ML-HSE06 predicts that TaYS$_{4}$ (I4$_{1}$/amd, no. 141) has an electronic dielectric constant of 5.82. an ML model of the study of a defect (r²SCAN+rVV10, against HSE06's band edges) gives Mg$_{Sc}$ in ScSbS$_{3}$ (Pnma, no. 62) (remark: further charges may be stable) a formation energy of the defect with the Fermi level at mid-gap, under growth conditions that favour it of 0.29 eV. ML-r²SCAN+U gives a neutral Ge vacancy in Ge2MgMnO6 (R-3) (Ge-rich) a defect formation energy of 6.67 eV. ML-r2SCAN predicts that amorphous Ge51Sb13Lu10Te26 (remark: a learned potential made the glass) has a static relative permittivity of 26.9. ML-r²SCAN+rVV10 predicts that F-43m BAs(110) on Fm-3m RbI(100) (remark: this method failed a lab check) has a work of separation per unit area of 0.18 J/m^2. ML-r2SCAN gives Cs$_{4}$P$_{2}$S$_{7}$ (P2$_{1}$2$_{1}$2$_{1}$, no. 19) an estimated bandgap energy of 3.00 eV. ML-r2SCAN predicts that an Yb$_{3}$Si$_{5}$ contact on O-terminated diamond(110) has an energy per unit interface area of -2.74 J/m^2. ML-HSE06 gives PaBiLiS$_{4}$ (P$\bar{3}$1m, no. 162) an estimated bandgap energy of 1.96 eV. ML-r²SCAN+D3 predicts that a-S$_{0.65}$As$_{0.18}$Ga$_{0.17}$ (remark: a learned potential made the glass) has an estimated band gap excluding tail states of 1.83 eV. ML-r2SCAN predicts that the (105) surface of SrLa2O2 (I4/mmm) has an E$_{vac}$ − E$_{F}$ of 2.56 eV. ML-r²SCAN with HSE06 band edges predicts that F on S's site in BaAgS2 (P21/c) (remark: further charges may be stable) has an ε(+1/0) − E$_{v}$ of 0.68 eV. ML-HSE06 + SOC predicts that the Zn$_{0.75}$Mg$_{0.25}$O–Mg$_{0.0625}$Cd$_{0.1875}$Zn$_{0.75}$O heterointerface, coherently strained to (0001)-oriented Al$_{0.1875}$Ga$_{0.8125}$N (remark: this method failed a lab check) has a conduction-band offset (Mg$_{0.0625}$Cd$_{0.1875}$Zn$_{0.75}$O minus Mg$_{0.25}$Zn$_{0.75}$O) of -0.72 eV. ML-DD-RSH-CAM gives H$_{S}$ in VCu$_{2}$RbS$_{4}$ (Ama2, no. 40) (remark: further charges may be stable) an ε(+1/0) − E$_{v}$ of 0.41 eV. ML-r²SCAN+rVV10 predicts that amorphous Al94Ba6 oxide (remark: a learned potential made the glass) has a Young modulus of 140 GPa. ML-r²SCAN+rVV10 predicts that an orthorhombic Y$_{3}$Ge$_{5}$(011)/tetragonal BiOF(001) junction (remark: this method failed a lab check) has a work of separation per unit area of 0.83 J/m^2. ML-r²SCAN+rVV10 with HSE06 band edges gives a 6H SiC(0001)A/rhombohedral SbI$_{3}$(01$\bar{1}$2) heterostructure a valence-band offset (SiC minus SbI$_{3}$) of -0.68 eV. ML-r2SCAN predicts that VLiRb$_{2}$O$_{4}$ (Cmc2$_{1}$, no. 36) has a shear modulus G of 14.6 GPa. ML-r²SCAN, with HSE06's ε∞ predicts that Cr2CuMoO6 (P21) has a static relative permittivity of 16.3. ML-HSE06 predicts that a (100)-oriented Cu$_{3}$CaBa$_{2}$O$_{6}$ surface (C2/c, no. 15) (from the bulk band edges) has an IP of 3.90 eV. ML-r²SCAN+rVV10 predicts that Li$_{2}$O(110) covered by La(001) (remark: this method failed a lab check) has an interface separation energy of 1.14 J/m^2. ML-r2SCAN predicts that RuP2 (P21/c) has an average LTC at room temperature excluding isotope scattering, from r2SCAN Boltzmann transport calculations of 43 W/(m K). ML-r2SCAN gives amorphous Fe51Al25Co15Ca9 (remark: a learned potential made the glass) a volumetric mass density of 5.52 g/cm³. ML-RPBE predicts that a (10$\bar{1}$0)-oriented Co$_{3}$Na$_{2}$As$_{3}$ surface (P$\bar{6}$m2, no. 187) has a N adsorption energy (RPBE) of 0.82 eV. ML-PBEsol gives La$_{2}$N (R$\bar{3}$m, no. 166) a resistivity ρ at 300 K of 72 uOhm cm. ML-r2SCAN gives BePt$_{5}$Mg$_{3}$ (P$\bar{6}$2m, no. 189) an estimated bandgap energy of 0.00 eV. ML-r2SCAN gives neutral V$_{Ca}$ in Co$_{4}$PtCa (P$\bar{6}$m2, no. 187) (Ca-rich) a defect formation energy of 2.98 eV. ML-r²SCAN+rVV10 predicts that a-Se$_{0.7}$Ge$_{0.16}$As$_{0.14}$ (remark: a learned potential made the glass) has a volumetric mass density of 4.21 g/cm³. ML-HSE06 gives Na2TiMo3O12 (C2/c) an estimated bandgap energy of 4.31 eV. ML-r²SCAN+rVV10 predicts that a stack of two Zn$_{2}$In$_{2}$S$_{5}$ monolayers (remark: this method failed a lab check) has a separation energy per unit area of 0.521 J/m^2. an ML model of a dielectric-dependent hybrid + SOC gives the Pb$_{0.5}$Ba$_{0.5}$SnO$_{3}$–SrHf$_{0.25}$Zr$_{0.75}$O$_{3}$ heterointerface, coherently strained to (001)-oriented Sr$_{0.5}$Pb$_{0.5}$SnO$_{3}$ (remark: this method failed a lab check) a valence-band offset (Ba$_{0.5}$Pb$_{0.5}$SnO$_{3}$ minus SrZr$_{0.75}$Hf$_{0.25}$O$_{3}$) of 0.46 eV. ML-r²SCAN+rVV10 with HSE06 band edges gives hexagonal V$_{2}$AlC(0001)/monoclinic HfZrO$_{4}$(001) [ferroelectric hafnia (100)] (remark: this method failed a lab check) an E$_{c}$ − E$_{F}$ at the interface of 1.26 eV. ML-r²SCAN with HSE06's shift predicts that a-Te$_{0.71}$Se$_{0.23}$As$_{0.06}$ (remark: a learned potential made the glass; this method failed a lab check) has an estimated Tauc band gap of 0.59 eV.